# Estimates from a network trained on simulations

When a neutral Cu vacancy in Ca6LaTi4Cu3O16 in Im-3 (Cu-rich) is calculated with ML-r2SCAN meta-GGA, the change in total magnetic moment is 0.54 μ_B.